Rough figures, taken from calculations and perturbed at random

- bulk hexagonal BN, nearest-neighbor pair of Mg in place of one B atom and Be on the B site: approximate HSE06 (remark: Be_B–Mg_B(-1) has rearranged away from the named sites) stabilization energy of the pair in Be_B(-1) + Mg_B(0) → Be_B–Mg_B(-1) 0.64 eV
- monoclinic HfO2 in P21/c, complex of the Ta-on-Hf substitution and Zr on the Hf sublattice at nearest-neighbour separation: approximate HSE06 charge-conserving binding energy for Ta_Hf(0) + Zr_Hf(0) → Ta_Hf–Zr_Hf(0) 0.46 eV
- zinc-blende CdTe, In atom occupying a Cd site beside Ag at a Cd site: approximate HSE06 equilibrium binding energy at the conduction band's bottom 0.39 eV
- bulk 2H-WS2, O occupying one S site paired with O substituting for S at nearest-neighbour distance: approximate HSE06 association energy for O_S(0) + O_S(0) → O_S–O_S(0) 0.84 eV
- sphalerite ZnSe, vacant Zn site next to a vacancy on the Zn site: approximate HSE06 (remark: v_Zn–v_Zn can rearrange into a lower defect) defect-pair binding energy for v_Zn(-2) + v_Zn(-1) → v_Zn–v_Zn(-3) 0.08 eV
- wurtzite GaN, Mg_Ga-Zn_Ga complex: approximate HSE06 binding energy with pair and constituents neutral 0.16 eV
- zinc-blende GaAs, As_Ga-Ga_As pair: approximate HSE06 complex binding energy for total charge -2 1.68 eV
- beta-Si3N4, Ti occupying one Si site next to substitutional Si on the N site: approximate HSE06 binding energy for Si_N(-1) + Ti_Si(-1) → Si_N–Ti_Si(-2) 0.17 eV
- alpha-quartz SiO2 in P3221, first-neighbour pair formed by B substituting for Si and the Ga_Si substitutional defect: approximate HSE06 binding energy of the -2 complex -0.72 eV
- rock-salt MgO, substitutional F on the O site adjacent to an interstitial H atom: approximate HSE06 binding energy (positive if they attract) (F_O(+1) + H_i(-1) → F_O–H_i(0)) 1.99 eV
- zinc-blende ZnTe, first-neighbour pair formed by N at a site normally held by Te and Cl substituting for Te: approximate HSE06 binding energy at E_F = the valence band's top 0.48 eV
- 4H-SiC in P63mc, Cl_C-H_i complex: approximate HSE06 energy released by the reaction Cl_C(+2) + H_i(-1) → Cl_C–H_i(+1) 2.36 eV
- bixbyite In2O3, Si in place of one In atom beside Ga substituting for In: approximate HSE06 neutral binding energy 0.17 eV
- beta-Ga2O3, first-neighbour pair formed by Ti substituting for Ga and Cl occupying one O site: approximate HSE06 binding energy with the Fermi level at mid-gap -0.69 eV
- α-Al2O3, Cl on O's site next to a vacancy of Al: approximate HSE06 (remark: Cl_O–v_Al can rearrange into a lower defect; v_Al can rearrange into a lower defect) binding energy of the complex formed via Cl_O(+1) + v_Al(0) → Cl_O–v_Al(+1) 2.78 eV
- crystalline InGaZnO4, with Ga and Zn ordered in rows, Hf_In-Sn_Ga pair: approximate HSE06 (remark: Hf_In–Sn_Ga(+2) can rearrange into a lower defect) binding energy for E_F pinned at mid-gap -0.12 eV
- germanium, nearest-neighbour pair of a single Sb atom replacing Ge and As on the Ge sublattice: approximate HSE06 binding energy for all-neutral constituents -0.28 eV
- rhombohedral LaAlO3, empty O lattice site next to the H_i defect: approximate HSE06 (remark: the atom fills the vacancy) binding energy (positive if they attract) (between neutral defects) 3.68 eV
- HfZrO4 in Pc, nitrogen on the oxygen site paired with yttrium replacing a hafnium atom, an ordered alloy: approximate HSE06 (remark: the host may rearrange around N_O–Y_Hf(+4); N_O–Y_Hf(+4) may not be converged; the host may rearrange around N_O(+5); N_O(+5) may not be converged) binding energy of the pair in charge state +4 0.8 eV
- baddeleyite (ZrO2), interstitial F and the Ga_Zr substitutional defect on neighbouring sites: approximate HSE06 (remark: F_i can rearrange into a lower defect) binding energy when E_F lies at mid-gap 0.4 eV
- litharge-type SnO, F-on-O substitution paired with Na at a site normally held by Sn at nearest-neighbour distance: approximate HSE06 binding energy, neutral complex from neutral partners 1.1 eV